Estimated by a model fitted to DFT

Task: estimate the ML-predicted r2SCAN+rVV10 result for orthorhombic Mo$_2$C(101) on a β-YSF(0001) substrate (remark: this method failed a lab check: work of separation).
Answer: interfacial work of separation 1.26 J/m2

Q: What does ML-predicted r2SCAN+rVV10 give for TiAl-terminated antiperovskite-type Ti$_3$AlC(001) covered by Cu(001) (remark: this method has passed no lab check, and failed one on pairs that react)?
A: The interfacial work of separation is 3.07 J/m2.

Q: What does ML-predicted r2SCAN+rVV10 give for cubic SrPd$_2$(111) on a hexagonal Pd$_2$Si(0001) substrate?
A: The interfacial work of separation is 2.31 J/m2.

Q: What does ML-predicted r2SCAN+rVV10 give for orthorhombic SrSn(111) on a rhombohedral Ti$_5$Al$_2$C$_3$(0001) substrate?
A: The interfacial work of separation is 2.26 J/m2.

Task: estimate the ML-predicted r2SCAN+rVV10 result for P-62m Pt2Ge(10-10) on Pmn21 Cu2HgSiSe4(110) (remark: this method failed a lab check: work of separation).
Answer: interfacial work of separation 1.25 J/m2

Task: estimate the ML-predicted r2SCAN+rVV10 result for CsCl-type TlCl(110) on a trigonal ZrSe$_2$(0001) substrate.
Answer: interfacial work of separation 0.3 J/m2

Q: What does ML-predicted r2SCAN+rVV10 give for cubic LaSb(100) on a fcc Cu(111) substrate?
A: The interfacial work of separation is 1.74 J/m2.

Q: What does ML-predicted r2SCAN+rVV10 give for tetragonal MoO$_2$(100) on a tetragonal NbTe$_4$(111) substrate?
A: The interfacial work of separation is 0.55 J/m2.

Q: What does ML-predicted r2SCAN+rVV10 give for cubic CoAl(110) on a cubic YPt$_3$(110) substrate?
A: The interfacial work of separation is 4.7 J/m2.

Task: estimate the ML-predicted r2SCAN+rVV10 result for Mo-terminated A15-type Mo$_3$Si(001) covered by Bi(0001) (remark: this method has passed no lab check, and failed one on pairs that react).
Answer: interfacial work of separation 2.03 J/m2

Task: estimate the ML-predicted r2SCAN+rVV10 result for cubic RuAl(110) on a hexagonal WC(10-10) substrate.
Answer: interfacial work of separation 5.1 J/m2

Q: What does ML-predicted r2SCAN+rVV10 give for I4/mmm KrF2(101) on P-3m1 Sm2O2S(01-11)?
A: The interfacial work of separation is 2.01 J/m2.